A fitted model's guesses for possibly hypothetical materials

ML-r2SCAN run on RbKZn2As2 (P-3m1), T = 300 K finished: isotopically pure lattice thermal conductivity = 3.1 W/(m K)
ML-r2SCAN+rVV10 run on GaHgAsW3S8 (R3m) finished: mean lattice thermal conductivity with one isotope of each element at 300 K by the Boltzmann equation in r2SCAN = 12 W/(m K)
ML-r2SCAN+U+rVV10 run on Mg2Tl2VH4Br6 (P21/m), T = 300 K finished: isotopically pure lattice thermal conductivity = 0.8 W/(m K)
ML-r2SCAN+rVV10 run on FrCsMgTe2 (P21), T = 300 K finished: isotopically pure lattice thermal conductivity = 0.4 W/(m K)